These calculated values have been blurred a little, so none is exact

approximate hybrid DFT (HSE06) run on tetragonal strontium titanium oxide, complex of a vacancy on the Sr sublattice and Ti-site Al (remark: sensitive to the host's soft mode; the perfect host can distort, which the reference lacks; the host may rearrange around Al_Ti–v_Sr(0)) finished: E(3−/0) - E_VBM = 0.36 eV
approximate hybrid DFT (HSE06) run on diamond (carbon), complex of H at an interstitial site and a Sn substitutional finished: E(1−/0) - E_VBM = 4.32 eV
approximate hybrid DFT (HSE06) run on CaF2 (Fm-3m), La on Ca's site next to La on Ca's site (remark: the host may rearrange around La_Ca–La_Ca(-1)) finished: E(1−/0) - E_VBM = 9.08 eV
approximate hybrid DFT (HSE06) run on InGaZnO4 (indium gallium zinc oxide) (P2/m, #10), complex of the O self-interstitial and Ga-site Al, chemically ordered alloy finished: E(2−/0) - E_VBM = 3.5 eV
approximate hybrid DFT (HSE06) run on β-trisilicon tetranitride (P6_3/m, #176), Si-site Zr finished: E(1−/0) - E_VBM = 4.55 eV
approximate hybrid DFT (HSE06) run on cubic indium sesquioxide, complex of O-site N and In-site Hf (remark: Hf_In–N_O(+3) has rearranged away from the named sites) finished: E(2+/3+) - E_VBM = 0.86 eV
approximate hybrid DFT (HSE06) run on monoclinic HfO2 (P21/c), S on O's site next to S on O's site (remark: the host may rearrange around S_O–S_O(+8); S_O–S_O(+8) may not be converged; S_O–S_O(+6) may not be converged; the host may rearrange around S_O–S_O(+6); a level of S_O–S_O may be missing) finished: E(6+/8+) - E_VBM = 0.4 eV
approximate hybrid DFT (HSE06) run on hexagonal lanthanum(III) oxide (P-3m1, #164), complex of H at an interstitial site and La-site Hf (remark: a level of Hf_La–H_i(-1) may be missing) finished: E(1−/0) - E_VBM = 5.17 eV
approximate hybrid DFT (HSE06) run on HfSiO4 (I41/amd), P on Si's site next to a vacancy of Hf (remark: the host may rearrange around P_Si–v_Hf(+1); P_Si–v_Hf can rearrange into a lower defect) finished: E(1−/1+) - E_VBM = 1.65 eV
approximate hybrid DFT (HSE06) run on ordered Hf0.5Zr0.5O2 (Pc, #7), complex of Zr-site La and Zr-site La, chemically ordered alloy (remark: La_Zr–La_Zr(0) has rearranged away from the named sites; the host may rearrange around La_Zr–La_Zr(0)) finished: E(2−/0) - E_VBM = 1.61 eV
approximate hybrid DFT (HSE06) run on α-aluminium oxide, complex of the O self-interstitial and Al-site Si finished: E(3−/1−) - E_VBM = 7.2 eV
approximate hybrid DFT (HSE06) run on anatase titania, complex of H at an interstitial site and Ti-site Al finished: E(0/1+) - E_VBM = 1.15 eV
approximate hybrid DFT (HSE06) run on beta-gallia, complex of the O self-interstitial and Ga-site Ti finished: E(1+/2+) - E_VBM = 0.6 eV
approximate hybrid DFT (HSE06) run on baddeleyite (zirconium oxide), complex of Zr-site Nb and Zr-site Ga (remark: the host may rearrange around Ga_Zr–Nb_Zr(+2)) finished: E(1+/2+) - E_VBM = 0.29 eV
approximate hybrid DFT (HSE06) run on ZB indium(III) phosphide, complex of a vacancy on the In sublattice and P-site O (remark: O_P–v_In(+4) can rearrange into a lower defect; the host may rearrange around O_P–v_In(+4); O_P–v_In(+2) can rearrange into a lower defect; O_P–v_In can rearrange into a lower defect; the host may rearrange around O_P–v_In(+2); at or just beyond a band edge in HSE06) finished: E(2+/4+) - E_VBM = -0.16 eV
approximate hybrid DFT (HSE06) run on C-type scandium(III) oxide, complex of a vacancy on the Sc sublattice and Sc-site Al (remark: the host may rearrange around Al_Sc–v_Sc(+1)) finished: E(0/1+) - E_VBM = 0.76 eV
approximate hybrid DFT (HSE06) run on 2H-molybdenum(IV) sulfide, complex of Mo-site Ta and S-site Cl finished: E(1−/0) - E_VBM = 1.29 eV
approximate hybrid DFT (HSE06) run on 2H-tungsten(IV) selenide (P6_3/mmc, #194), complex of a vacancy on the W sublattice and W-site Mo finished: E(1−/0) - E_VBM = 0.21 eV